Formula  Space group  Functional  Surface energy γ [J/m²]
(102) orthorhombic cobalt zinc silicide Co7ZnSi4 surface  Amm2, #38  ML-r2SCAN  1.9